tetragonal Ga2 V1 in No. 141
functional: ML-r²SCAN
ρ(300 K): 40.4 μΩ·cm

Zr3SnN in Cmcm
functional: ML-r²SCAN
ρ(300 K): 37.6 μΩ·cm

tetragonal Au1 Hf1 in No. 129
functional: ML-r²SCAN
ρ(300 K): 15.5 μΩ·cm

Y5Co5Al in Cmcm
functional: ML-r²SCAN
ρ(300 K): 104 μΩ·cm

rhombohedral Au7 Ca11 Sc4 Sn9 in No. 160
functional: ML-r²SCAN
ρ(300 K): 88 μΩ·cm

YScAs3 in Cmcm
functional: ML-r²SCAN
ρ(300 K): 29.6 μΩ·cm

Mo3GaSi5 in Pnma
functional: ML-r²SCAN
ρ(300 K): 47 μΩ·cm

monoclinic Ru5 Si3 in No. 6
functional: ML-r²SCAN
ρ(300 K): 83 μΩ·cm

Cu4Ni in P213
functional: ML-r²SCAN
ρ(300 K): 7.5 μΩ·cm

cubic C1 In1 Pd3 in No. 221
functional: ML-r²SCAN
ρ(300 K): 44.0 μΩ·cm

Hf2Hg in I4/mmm
functional: ML-GGA-PBEsol
ρ(300 K): 26.9 μΩ·cm

tetragonal N1 Nb3 in No. 129
functional: ML-r²SCAN
ρ(300 K): 29.1 μΩ·cm